Neural-network predictions for real and hypothetical materials:

When migration of the La interstitial in LaTe3 (lanthanum tritelluride) (#63) (path: the easiest) is calculated with ML-r2SCAN+rVV10 on a learned potential's paths, the migration energy barrier is 0.45 eV.

When Ca2Sr3Se5 (Cmc21) (temperature: 300) is calculated with ML-r2SCAN+rVV10, the Tr(κ_L)/3 of the isotopically pure material at 300 K (BTE, r2SCAN functional) is 3.09 W/mK.

We ran ML-HSE06 with spin-orbit coupling where it matters, averaged at 300 K, over all directions on Sc5IrGe3O15 (#11) (carriers: both) and found that its average hole effective mass (HSE06) is 4.9 m_e.

We ran ML-r2SCAN+U on PrCrO4 (praseodymium chromate(V)) (#141) and found that its hole effective mass is 4.7 m_e.

When TaN-terminated tungsten carbide-structured TaN(10−11) with a Pt3Sn(111) overlayer is calculated with ML-r2SCAN+rVV10 (remark: this method failed a lab check), the work of separation is 3.26 J/m^2.

We ran ML-DFT-HSE06 on amorphous Ga18Si7Te38S37 (remark: a learned potential made the glass) and found that its estimated E_gap (excl. tail states) is 1.62 eV.

We ran ML-r2SCAN with HSE06 band edges on the Nb3In/4H-SiC(000-1) metal-semiconductor junction (remark: this method failed a lab check) and found that its electron barrier height is 1.76 eV.

We ran ML-r2SCAN+rVV10 on the Na3CaNbO5 (011) surface (#2) and found that its IP is 4.26 eV.

We ran ML-r2SCAN and HSE06 on Mg2Al3YS8 (#166) and found that its ε(0) is 10.9.

When Pb on Bi's site in SrBi2NiSe5 (P21/c) (in the growth that favours it most) is calculated with ML-r2SCAN with HSE06 band edges (remark: further charges may be stable), the defect formation energy with E_F halfway between the VBM and CBM is 0.15 eV.

When the YNiBi(110)/SiSe2(010) interface is calculated with ML-r2SCAN+rVV10 with HSE06 band edges, the band offset VBM(YNiBi) − VBM(SiSe2) is 2.11 eV.

When Er5Si5Pt3W2 (#139) is calculated with ML-DFT-r2SCAN, the electron-phonon resistivity at 300 K is 69 uOhm cm.